Estimates for ideal, clean interfaces

Crystal; Functional; Remark; W_sep [J m-2]
Mo3Si(100) on Mo2C(111); estimated r2SCAN+rVV10; -; 4.55
Y2C3(110) on cubic PbTiO3(100); estimated r2SCAN+rVV10; this method failed a lab check: work of separation; 2.99
R-3c Ni3C(01-12) on I41/amd CaCrO4(110); estimated r2SCAN+rVV10; this method failed a lab check: work of separation; 1.27
LuS(100) on Bi2Al4O9(010); estimated r2SCAN+rVV10; this method failed a lab check: work of separation; 1.38
Co2MnSi(111) on Ni3Ge(100); estimated r2SCAN+rVV10; -; 4.49
Mg(0001) on Nb3Pt(111); estimated r2SCAN+rVV10; -; 2.54
LaNi2(100) on NiSi3P4(100); estimated r2SCAN+rVV10; this method failed a lab check: work of separation; 3.32
CdSiAs2(110) on MgB4(001); estimated r2SCAN+rVV10; -; 1.8
YGa2(0001) on Yb(100); estimated r2SCAN+rVV10; -; 2.22
P63/mcm Zr5Al3C(10-10) on P42/mnm SnO2(100); estimated r2SCAN+rVV10; this method failed a lab check: work of separation; 4.31
LaRu2(110) on Co2MnGa(110); estimated r2SCAN+rVV10; -; 3.92
Cmcm HfSi2(021) on Fm-3m NiO(100); estimated r2SCAN+rVV10; this method failed a lab check: work of separation; 1.14